Surrogate-model predictions

We ran ML-estimated HSE06 on Sc on Hf's site next to Ta on Hf's site in polar orthorhombic HfO2 (remark: shallow levels aren't counted) and found that its distance of the -2/-4 level below the conduction band is 0.67 eV.